According to ML-r2SCAN+rVV10 with HSE06 band edges, P4/nmm CaHI(001) on Pnma Sb2Se3(100) has a valence offset (film less substrate) of -1.25 eV.
At the ML-r2SCAN+rVV10 with HSE06 band edges level, P4/nmm BaHBr(001) on I4/mmm SrO2(001) shows a valence offset (film less substrate) of 0.11 eV.
According to ML-r2SCAN+rVV10 with HSE06 band edges, t-ZrO2(001) with a tetragonal ZnGa2S4(100) overlayer has a valence offset (film less substrate) of 1.81 eV.
According to ML-r2SCAN+rVV10 with HSE06 band edges, cubic C(111) with a NaCl-type KI(100) overlayer has a valence offset (film less substrate) of -0.18 eV.
According to ML-r2SCAN+rVV10 with HSE06 band edges, orthorhombic LaInO3(100) with a hexagonal In2Se3(10-10) overlayer has a valence offset (film less substrate) of 1.41 eV.
At the ML-r2SCAN+rVV10 with HSE06 band edges level, hexagonal K3As(0001) with a tetragonal LaOCl(001) overlayer shows a valence offset (film less substrate) of -4.82 eV.
At the ML-r2SCAN+rVV10 with HSE06 band edges level, tetragonal Cs2HgO2(001) with a cubic SrO(100) overlayer shows a valence offset (film less substrate) of 0.41 eV.
According to ML-r2SCAN+rVV10 with HSE06 band edges, cubic CdS(110) with a rhombohedral RbLaS2(10-14) overlayer has a valence offset (film less substrate) of -0.24 eV.
At the ML-r2SCAN+rVV10 with HSE06 band edges level, tetragonal SrHBr(001) with a hexagonal WSe2(0001) overlayer shows a valence offset (film less substrate) of 1.85 eV.
According to ML-r2SCAN+rVV10 with HSE06 band edges, cubic CsF(100) with a cubic FeSi(100) overlayer has a valence offset (film less substrate) of 4.43 eV.
At the ML-r2SCAN+rVV10 with HSE06 band edges level, R-3m B(11-20) on R-3c Al2O3(01-12) shows a valence offset (film less substrate) of 5.32 eV.
According to ML-r2SCAN+rVV10 with HSE06 band edges, Fm-3m Li2S(111) on Pnma SrGd2O4(001) (remark: 4f levels left out) has a valence offset (film less substrate) of 0.70 eV.
According to ML-r2SCAN+rVV10 with HSE06 band edges, Pnnm RuP2(010) on Cmcm MgTi2O5(110) has a valence offset (film less substrate) of 2.49 eV.
According to ML-r2SCAN+rVV10 with HSE06 band edges, hexagonal InN(10-10) with a rhombohedral Al4C3(0001) overlayer has a valence offset (film less substrate) of 0.62 eV.
At the ML-r2SCAN+rVV10 with HSE06 band edges level, P-3m1 Nd2O3(0001) on Fm-3m SrO(100) (remark: 4f levels left out) shows a valence offset (film less substrate) of -0.44 eV.
According to ML-r2SCAN+rVV10 with HSE06 band edges, kesterite-type Cu2ZnSnS4(100) with a rhombohedral Bi2GeTe4(0001) overlayer has a valence offset (film less substrate) of 0.94 eV.
According to ML-r2SCAN+rVV10 with HSE06 band edges, trigonal MgBe2N2(0001) with a columbite-type CaNb2O6(010) overlayer has a valence offset (film less substrate) of -2.99 eV.
At the ML-r2SCAN+rVV10 with HSE06 band edges level, R-3m KPrS2(10-14) on P-421m BaS3(100) (remark: 4f levels left out) shows a valence offset (film less substrate) of -0.22 eV.
At the ML-r2SCAN+rVV10 with HSE06 band edges level, rhombohedral Bi2Te2Se(0001) with a cubic ZnFe2O4(100) overlayer shows a valence offset (film less substrate) of -1.74 eV.
At the ML-r2SCAN+rVV10 with HSE06 band edges level, cubic Mg2Ge(111) with a rhombohedral RbLuSe2(11-20) overlayer shows a valence offset (film less substrate) of -2.05 eV.
According to ML-r2SCAN+rVV10 with HSE06 band edges, tetragonal BaTiO3(110) with a trigonal CaMg2As2(10-11) overlayer has a valence offset (film less substrate) of 3.24 eV.
At the ML-r2SCAN+rVV10 with HSE06 band edges level, cuprite Cu2O(110) with a cubic NaCl(100) overlayer shows a valence offset (film less substrate) of -3.37 eV.
At the ML-r2SCAN+rVV10 with HSE06 band edges level, Pm-3m KZnF3(100) on P-4m2 AlGaAs2(001) [zincblende (100)] shows a valence offset (film less substrate) of -3.24 eV.
According to ML-r2SCAN+rVV10 with HSE06 band edges, monoclinic Y2SiO5(10-1) with an orthorhombic ScAlN2(010) [wurtzite (10-10)] overlayer has a valence offset (film less substrate) of 2.47 eV.